Estimates from a network trained on simulations for known or invented materials:

Calculations on a C substitutional on O (C_O) in silver aluminate (P63/mmc) with ML-DD-RSH-CAM (remark: further charges may be stable) yield a trap depth Ec − Et (0/1+) of 2.19 eV.
Calculations on a Cs substitutional on O (Cs_O) in Ra3Sb2O8 (Imm2) with ML-r2SCAN with HSE06 band edges (remark: further charges may be stable) yield a trap depth Ec − Et (0/1+) of 0.56 eV.
Calculations on a F substitutional on O (F_O) in beta-FeKSiO4 with ML-hybrid DFT (HSE06) (remark: further charges may be stable) yield a trap depth Ec − Et (0/1+) of 1.43 eV.
With ML-hybrid DFT (HSE06), we obtain for a Eu substitutional on Ba (Eu_Ba) in BiLuBa2O6 (R-3) (remark: further charges may be stable) a trap depth Ec − Et (0/1+) of 1.27 eV.
Calculations on a La substitutional on Ca (La_Ca) in Mg2CaSb2 (P-3m1) with ML-r2SCAN+rVV10 with HSE06 band edges (remark: further charges may be stable) yield a trap depth Ec − Et (0/1+) of 0.06 eV.
Calculations on a Cl substitutional on S (Cl_S) in Bi2AgLiS4 (P2/m) with ML-hybrid DFT (HSE06) (remark: further charges may be stable) yield a trap depth Ec − Et (0/1+) of 0.00 eV.
Calculations on a Mg substitutional on Cu (Mg_Cu) in SnZnCu2SeS3 (P1) with ML-r2SCAN with HSE06 band edges (remark: further charges may be stable) yield a trap depth Ec − Et (0/1+) of 0.01 eV.
With ML-hybrid DFT (HSE06), we obtain for a F monovacancy (V_F) in SnSrF6 (R-3) (remark: further charges may be stable) a trap depth Ec − Et (0/1+) of 2.72 eV.
Calculations on Ru on Bi's site in YBiO4 (P2/c) with ML-DD-RSH-CAM (remark: further charges may be stable) yield a trap depth Ec − Et (0/1+) of 0.80 eV.
With ML-hybrid DFT (HSE06), we obtain for a vanadium substitutional on Mg in Ga6Mg5O14 (Pmma) (remark: further charges may be stable) a trap depth Ec − Et (0/1+) of 1.05 eV.
Calculations on an Al antisite on the In site (Al_In) in AlInO3 (R-3) with ML-DD-RSH-CAM (remark: further charges may be stable) yield a trap depth Ec − Et (0/1+) of 4.02 eV.
With ML-hybrid DFT (HSE06), we obtain for S on O's site in Mg3ZnO4 (P4/mmm) (remark: further charges may be stable) a trap depth Ec − Et (0/1+) of 4.11 eV.